crystal  symmetry  case  functional  κ_L [W m⁻¹ K⁻¹]
Ag₂InGaO₄  #164  at T = 300 K  ML-r2SCAN  13